Estimates for ideal, clean interfaces

Formula & Method & Remark & Work of separation [J/m²] \\
\hline
P4/mmm BaNb₄O₆(001)/P6₃mc InN(112̄0) & ML-predicted r²SCAN+rVV10 & this method failed a lab check: work of separation & 2.05 \\